Neural-network predictions for possibly hypothetical materials (not simulated directly)

* bilayer Nb<sub>2</sub>CS<sub>2</sub>: ML-r²SCAN+rVV10 (remark: this method failed a lab check) ideal work of separation 0.384 J/m²
* bilayer AlTe: ML-r²SCAN+rVV10 (remark: this method failed a lab check) ideal work of separation 0.215 J/m²
* bilayer PtNiTe<sub>5</sub>: ML-r²SCAN+rVV10 (remark: this method failed a lab check) ideal work of separation 0.536 J/m²
* bilayer ZrTe<sub>2</sub>: ML-r²SCAN+rVV10 (remark: this method failed a lab check) ideal work of separation 0.323 J/m²
* HfNBr bilayer (space group No. 59): ML-r²SCAN+rVV10 (remark: this method failed a lab check) ideal work of separation 0.254 J/m²
* bilayer Cu3Se2O6Cl2: ML-r²SCAN+rVV10 (remark: this method failed a lab check) ideal work of separation 0.270 J/m²
* bilayer AgBiP<sub>2</sub>Se<sub>6</sub>: ML-r²SCAN+rVV10 (remark: this method failed a lab check) ideal work of separation 0.262 J/m²
* bilayer Ta<sub>2</sub>CuF<sub>12</sub>: ML-r²SCAN+rVV10 (remark: this method failed a lab check) ideal work of separation 0.287 J/m²
* bilayer VOF<sub>3</sub>: ML-r²SCAN+rVV10 (remark: this method failed a lab check) ideal work of separation 0.230 J/m²
* bilayer LiNH3I: ML-r²SCAN+rVV10 (remark: this method failed a lab check) ideal work of separation 0.272 J/m²
* bilayer TiSiTe: ML-r²SCAN+rVV10 (remark: this method failed a lab check) ideal work of separation 0.459 J/m²
* bilayer La<sub>2</sub>GeI<sub>2</sub>: ML-r²SCAN+rVV10 (remark: this method failed a lab check) ideal work of separation 0.197 J/m²
* bilayer Li<sub>2</sub>MoSe<sub>4</sub>: ML-r²SCAN+rVV10 (remark: this method failed a lab check) ideal work of separation 0.226 J/m²
* bilayer VCl<sub>2</sub>: ML-r²SCAN+rVV10 (remark: this method failed a lab check) ideal work of separation 0.203 J/m²
* bilayer HfTeO: ML-r²SCAN+rVV10 (remark: this method failed a lab check) ideal work of separation 0.320 J/m²
* bilayer NbS<sub>2</sub>Br<sub>2</sub>: ML-r²SCAN+rVV10 (remark: this method failed a lab check) ideal work of separation 0.224 J/m²
* bilayer LaGeI: ML-r²SCAN+rVV10 (remark: this method failed a lab check) ideal work of separation 0.230 J/m²
* bilayer InS: ML-r²SCAN+rVV10 (remark: this method failed a lab check) ideal work of separation 0.244 J/m²
* bilayer FeBr(BrH): ML-r²SCAN+rVV10 (remark: this method failed a lab check) ideal work of separation 0.209 J/m²
* bilayer Bi<sub>2</sub>Br<sub>5</sub>: ML-r²SCAN+rVV10 (remark: this method failed a lab check) ideal work of separation 0.207 J/m²
* bilayer Nb<sub>2</sub>CuTe<sub>4</sub>: ML-r²SCAN+rVV10 (remark: this method failed a lab check) ideal work of separation 0.414 J/m²
* bilayer Sb<sub>2</sub>Se<sub>3</sub>: ML-r²SCAN+rVV10 (remark: this method failed a lab check) ideal work of separation 0.302 J/m²
* bilayer AcCuP2Se6: ML-r²SCAN+rVV10 (remark: this method failed a lab check) ideal work of separation 0.269 J/m²